Estimated by a model fitted to DFT

ML-estimated HSE06 hybrid DFT predicts that B on Al's site next to Si on Al's site in alpha-Al2O3 [R-3c] (remark: shallow levels aren't counted) has a (-/+) defect level above the top of the valence band of 6.44 eV.
ML-estimated HSE06 hybrid DFT predicts that the complex formed by interstitial Cu and a substitutional N dopant in diamond (C) has an association energy (isolated defects minus complex) for Fermi energy at mid-gap of 1.52 eV.
ML-estimated HSE06 hybrid DFT gives Ga on C's site next to interstitial Be in 4H-SiC [P63mc] an association energy (isolated defects minus complex) for neutral defects of 1.71 eV.
ML-HSE06 hybrid DFT gives the complex formed by Ge at the Hf position and Ca at the Hf position in HfZrO₄ [No. 7] (an ordered alloy) an association energy (isolated defects minus complex) for Fermi level at the host's own trapped hole's level of 0.56 eV.
ML-predicted HSE06 hybrid DFT predicts that the complex formed by a Ga vacancy and Mg at the Ga position in zinc-blende GaP (remark: shallow levels aren't counted) has a (-/0) defect level above the top of the valence band of 0.76 eV.
ML-estimated HSE06 hybrid DFT gives the complex formed by Sb at the Mo position and Mo on the S site in molybdenite (MoS₂) [No. 194] an association energy (isolated defects minus complex) for Mo_S⁺ + Sb_Mo⁻ + h⁺ ⇌ (Mo_S-Sb_Mo)⁺ of 0.81 eV.
estimated HSE06 hybrid DFT gives the complex formed by interstitial F and a Si vacancy in α-quartz SiO₂ [No. 154] (remark: shallow levels aren't counted) a (3-/-) defect level above the top of the valence band of 5.03 eV.
ML-HSE06 hybrid DFT predicts that Ga on Zr's site next to Li on Zr's site in monoclinic ZrO2 [P21/c] (remark: shallow levels aren't counted) has a (-/0) defect level above the top of the valence band of 1.12 eV.
ML-predicted HSE06 hybrid DFT predicts that the complex formed by interstitial Cl and Be at the Ga position in beta-Ga₂O₃ has an association energy (isolated defects minus complex) for Be_Ga⁰ + Clᵢ⁺ ⇌ (Be_Ga-Clᵢ)⁺ of 1.03 eV.
ML-predicted HSE06 hybrid DFT predicts that the complex formed by interstitial Li and W at the Al position in rhombohedral LaAlO₃ [No. 167] (remark: shallow levels aren't counted) has a (-/0) defect level above the top of the valence band of 5.25 eV.
ML-HSE06 hybrid DFT gives the complex formed by Mg at the Si position and In at the Si position in beta-Si₃N₄ an association energy (isolated defects minus complex) for In_Si⁻ + Mg_Si⁰ ⇌ (In_Si-Mg_Si)⁻ of 0.48 eV.
ML-HSE06 hybrid DFT predicts that the complex formed by interstitial O and a substitutional Zn dopant in diamond-cubic Ge (remark: shallow levels aren't counted) has a (-/0) defect level above the top of the valence band of 0.08 eV.
ML-estimated r2SCAN meta-GGA gives interstitial H diffusion in wurtzite ZnO (1- charge state) a migration barrier of 1.05 eV.
ML-HSE06 hybrid DFT predicts that the complex formed by P at the Be position and F at the O position in wurtzite BeO (remark: shallow levels aren't counted) has a (0/2+) defect level above the top of the valence band of 5.23 eV.
ML-HSE06 hybrid DFT predicts that the complex formed by interstitial Co and S at the N position in hexagonal GaN has an association energy (isolated defects minus complex) for S_N⁺ + Coᵢ²⁺ ⇌ (S_N-Coᵢ)³⁺ of -1.28 eV.
ML-estimated HSE06 hybrid DFT gives Ba on Zn's site next to interstitial F in zinc-blende ZnS [F-43m] an association energy (isolated defects minus complex) for Ba_Zn⁰ + Fᵢ⁻ ⇌ (Ba_Zn-Fᵢ)⁻ of 0.53 eV.
ML-estimated HSE06 hybrid DFT gives the complex formed by In at the W position and F at the S position in 2H-WS₂ (remark: shallow levels aren't counted) a (-/0) defect level below the bottom of the conduction band of 1.49 eV.
ML-estimated HSE06 hybrid DFT predicts that the complex formed by an O vacancy and Ag at the Sn position in tetragonal rutile SnO₂ has an association energy (isolated defects minus complex) for Ag_Sn⁻ + V_O²⁺ ⇌ (Ag_Sn-V_O)⁺ of 1.95 eV.
estimated HSE06 hybrid DFT predicts that Fe on La's site next to Ge on La's site in hexagonal La2O3 [P-3m1] has an association energy (isolated defects minus complex) for Fe_La²⁺ + Ge_La⁺ ⇌ (Fe_La-Ge_La)³⁺ of 0.26 eV.
ML-HSE06 hybrid DFT gives the complex formed by interstitial Ni and N at the O position in ferroelectric orthorhombic HfO₂ an association energy (isolated defects minus complex) for Fermi level at the host's own trapped hole's level of -3.57 eV.
ML-estimated HSE06 hybrid DFT predicts that interstitial F diffusion in rutile TiO₂ (1+ charge state) has a migration barrier of 1.94 eV.
surrogate HSE06 hybrid DFT predicts that Au on Si's site next to interstitial Cl in diamond cubic Si [Fd-3m] has an association energy (isolated defects minus complex) for Fermi energy at the conduction band edge of 1.43 eV.
estimated HSE06 hybrid DFT gives the complex formed by Sr at the Ga position and Be at the Ga position in zinc-blende GaAs [No. 216] an association energy (isolated defects minus complex) for Be_Ga⁻ + Sr_Ga⁺ ⇌ (Be_Ga-Sr_Ga)⁰ of 0.6 eV.
estimated HSE06 hybrid DFT gives the complex formed by Y at the B position and Be at the B position in hexagonal BN (remark: shallow levels aren't counted) a (-/0) defect level above the top of the valence band of 2.31 eV.